Learned estimates of DFT results for known or invented materials (not first-principles results).

Within ML-r2SCAN+rVV10 with HSE06 band edges, monolayer SnS2 on Hf(0001) (remark: this method failed a lab check) is found to have an electron Schottky barrier of 1.11 eV.
Within ML-r2SCAN+U, Cu2TiO4 (C2/m) (remark: without LO-TO splitting) is found to have a highest phonon wavenumber at q = 0 (without LO–TO splitting) of 711 1/cm.
a bcc Na (110)/rhombohedral LaCuO₂ (011̄2) Schottky contact was studied in ML-r2SCAN+rVV10 with HSE06 band edges (remark: this method failed a lab check), where its electron Schottky barrier equals 0.68 eV.
Ra₆Ni₄Pt₂O₂₁ (P1, no. 1) was studied in ML-HSE06 hybrid DFT, where its predicted energy band gap equals 1.88 eV.
Within an ML model of a learned potential, Ta₀.₃₅Si₀.₃₃Al₀.₂₈Y₀.₀₄O₁.₅₄N₀.₃₂ glass is found to have a density ρ of 4.72 g/cc.
Within ML-HSE06 hybrid DFT, N vacancy in Ac18Ga9AsN26 (Imm2) (remark: further charges may be stable) is found to have an E(+1/0) - E_VBM of 1.66 eV.
Within ML-r2SCAN+rVV10, the (101̄0) surface plane of Rb₂Hf₃Te₇ (P6₃/m, no. 176) (from the bulk band edges) is found to have an IP of 4.10 eV.
Within ML-r2SCAN meta-GGA, the (010) surface plane of CRhSn₂ (P2₁/c, no. 14) is found to have a work function φ of 4.29 eV.